Formula, Space group, System, Method, Electron affinity [eV]
TiO2, Cc, "(111) surface, from the bulk band edges", ML-HSE06 hybrid DFT, 4.37
rhombohedral AlBiSb2O8, R3, "(01-12) surface plane, from the bulk band edges", ML-HSE06 hybrid DFT, 3.70
BaV2O6, C2/m, "(001) surface, from the bulk band edges", ML-HSE06 hybrid DFT, 2.31
Zn6InAg2RhSe10, P1, "(1-11) surface, from the bulk band edges", ML-r2SCAN meta-GGA, 4.97
orthorhombic NaInGeSe4, Pnma, "(001) surface plane, from the bulk band edges", ML-r2SCAN+rVV10, 4.07
monoclinic Ca3V3Fe2GeO18, P21, "(001) surface plane, from the bulk band edges", ML-HSE06 hybrid DFT, 6.02
rhombohedral Hf2MgAl6Cu2RuO18, R-3, "(10-14) surface plane, from the bulk band edges", ML-r2SCAN meta-GGA, 4.84
orthorhombic Ca2NbO3N, Cmcm, "(130) surface plane, from the bulk band edges", ML-HSE06 hybrid DFT, 2.34
orthorhombic Sr3SiO, Imma, "(011) surface plane, from the bulk band edges", ML-r2SCAN meta-GGA, 1.97
tetragonal Ca9CdGa2Si7As16, I-42m, "(001) surface plane, from the bulk band edges", ML-r2SCAN meta-GGA, 3.79
monoclinic YGa3N4, Cm, "(010) surface plane, from the bulk band edges", ML-HSE06 hybrid DFT, 2.18
LiBiS2, R-3m, "(0001) surface, from the bulk band edges", ML-r2SCAN meta-GGA, 3.17
Cu2MgGeSe4, Pmn21, "(110) surface, from the bulk band edges", ML-HSE06 hybrid DFT, 4.16
cubic FeCrF6, Fm-3m, "(111) surface plane, from the bulk band edges", ML-r2SCAN+U, 6.72
tetragonal Cs2Mg24Te25, I-4m2, "(118) surface plane, from the bulk band edges", ML-r2SCAN meta-GGA, 2.92
tetragonal AgCuCdSiTe4, I-4, "(100) surface plane, from the bulk band edges", ML-r2SCAN+rVV10, 4.31
orthorhombic Na7Sn7BiF24, Pnma, "(100) surface plane, from the bulk band edges", ML-HSE06 hybrid DFT, 1.75
orthorhombic Fr3LiP2O7, C2221, "(010) surface plane, from the bulk band edges", ML-r2SCAN meta-GGA, -0.57
orthorhombic Bi2Y2Al2O9, Pbam, "(100) surface plane, from the bulk band edges", ML-HSE06 hybrid DFT, 1.33
trigonal Na2NpF6, P-3, "(11-21) surface plane, from the bulk band edges", ML-HSE06 hybrid DFT, 4.08
Ba3Ti2VO9, C2/m, "(10-1) surface, from the bulk band edges", ML-HSE06 hybrid DFT, 3.49
NaYO2, Pna21, "(100) surface, from the bulk band edges", ML-r2SCAN meta-GGA, 0.55
RbIO3, P212121, "(001) surface, from the bulk band edges", ML-r2SCAN+rVV10, 2.30
AgHg2AlS4, I-4, "(110) surface, from the bulk band edges", ML-HSE06 hybrid DFT, 5.03
Ge2O5, P21, "(100) surface, from the bulk band edges", ML-r2SCAN meta-GGA, 5.56
AgMg2BS4, I-42m, "(114) surface, from the bulk band edges", ML-HSE06 hybrid DFT, 3.05
tetragonal FrNaO, P4/nmm, "(001) surface plane, from the bulk band edges", ML-r2SCAN meta-GGA, -0.29
tetragonal K2PdCl4, P4/mmm, "(103) surface plane, from the bulk band edges", ML-HSE06 hybrid DFT, 3.69
ZnZrF6, Fm-3m, "(211) surface, from the bulk band edges", ML-r2SCAN meta-GGA, 3.48
cubic SrTe, Fm-3m, "(110) surface plane, from the bulk band edges", ML-r2SCAN+rVV10, 2.58
orthorhombic PbVO4, Cmmm, "(110) surface plane, from the bulk band edges", ML-HSE06 hybrid DFT, 5.65
triclinic Li2F5, P-1, "(010) surface plane, from the bulk band edges", ML-HSE06 hybrid DFT, 6.31